A fitted model's guesses for materials that may not exist.

At the ML-r²SCAN level, Cs3AsP2S3O6 (space group P21/c) shows a mh of 17.2 m₀.
At the ML-r2SCAN+U level, Cs12Ra2V7Cu5O28 (space group Cc) shows a mh of 31.5 m₀.
According to ML-r2SCAN+rVV10, SiSnBO3F5 (space group Fm-3m) has a mh of 4.7 m₀.
At the ML-r²SCAN level, Cs2KMg2F7 (space group I4/mmm) shows a mh of 7.2 m₀.
At the ML-r2SCAN+rVV10 level, Li2MgBr2Cl2 (space group P21/m) shows a mh of 1.92 m₀.
According to ML-r2SCAN+rVV10, BaCaCdAsP (space group Cmc21) has a mh of 0.48 m₀.
At the ML-r²SCAN level, KNa2NiO2 (space group I4/mmm) shows a mh of 14.0 m₀.
According to ML-r2SCAN+rVV10, BaGeO2 (space group Pnma) has a mh of 1.53 m₀.
At the ML-r2SCAN+U+rVV10 level, AgCoF6 (space group P-1) shows a mh of 3.6 m₀.
According to ML-r2SCAN+rVV10, C10H17N3PbS2 (space group P-1) has a mh of 3.6 m₀.
According to ML-r²SCAN, Y2(SnN2)3 (space group C2/m) has a mh of 1.17 m₀.
According to ML-r2SCAN+U, MgMn5GeO11 (space group P-1) has a mh of 3.7 m₀.
According to ML-r2SCAN+rVV10, Rb2LaScO4 (space group Cmcm) has a mh of 5.1 m₀.
According to ML-r²SCAN, NaZn4SbO7 (space group P63mc) has a mh of 3.22 m₀.
According to ML-r2SCAN+rVV10, C5Ge2CuN5 (space group Pna21) has a mh of 3.9 m₀.
According to ML-r²SCAN, Rb4SrW3O12 (space group Im-3m) has a mh of 3.3 m₀.
At the ML-r²SCAN level, Sr3Dy2MoO9 (space group C2/m) shows a mh of 3.10 m₀.
According to ML-r²SCAN, rhodium orthophosphate (space group P21/c) has a mh of 4.2 m₀.
According to ML-r2SCAN+rVV10, Sr2MgP2 (space group Ibam) has a mh of 0.67 m₀.
According to ML-r2SCAN+rVV10, Na3AcBi2S6 (space group C2/m) has a mh of 1.12 m₀.
At the ML-r2SCAN+rVV10 level, C3H2KN5O5 (space group P21/c) shows a mh of 15.8 m₀.
According to ML-r²SCAN, BT2 (space group C2) has a mh of 3.00 m₀.
According to ML-r2SCAN, averaged at 300 K, over all directions, La6YS8NO (space group R-3) has an average hole effective mass of 2.93 m₀.
According to ML-r2SCAN+U, Sr2TmMoO6 (space group C2/m) has a mh of 5.7 m₀.